compound  symmetry  theory  remark  maximum zone-center phonon frequency (no LO-TO splitting) [cm⁻¹]
KSc5S8  C2/m, #12  ML-r2SCAN  without LO-TO splitting  381
Ag2CdGeTe3Se  P21/c, #14  ML-r2SCAN+rVV10  without LO-TO splitting  249
LaBS3  Pna21, #33  ML-r2SCAN  without LO-TO splitting  878
AlGeTe  R-3m, #166  ML-r2SCAN+rVV10  without LO-TO splitting  406
LaAlPdO6  P-31c, #163  ML-r2SCAN  without LO-TO splitting  706
Ca2TiNiO5  I-42m, #121  ML-r2SCAN  without LO-TO splitting  767
ZrNiSnSe4  P213, #198  ML-r2SCAN+rVV10  without LO-TO splitting  253
ZnV2O(PO4)2  Pnma  ML-r2SCAN+U  without LO-TO splitting  1190